Machine-learning estimates, not calculations

The Be_In-Mn_i pair in bixbyite In2O3 was studied in ML-predicted HSE06 (remark: shallow levels aren't counted), where its transition level below conduction band (+3/+2) equals 1.75 eV.

The Y-on-La substitution adjacent to the Sn_La substitutional defect in hexagonal La2O3 was studied in ML-HSE06 (remark: shallow levels aren't counted), where its +1/-1 thermodynamic level below the CBM equals 1.68 eV.

Within ML-HSE06, the N_O substitutional defect immediately neighbouring an extra Cr atom between lattice sites in β-Ga2O3 (remark: shallow levels aren't counted) is found to have an energy of the +2/+1 transition below the conduction band bottom of 2.23 eV.

Substitutional Zn on the Al sublattice beside Te in place of one N atom in wurtzite AlN was studied in ML-estimated HSE06 (remark: shallow levels aren't counted), where its transition level below conduction band (+4/+2) equals 5.33 eV.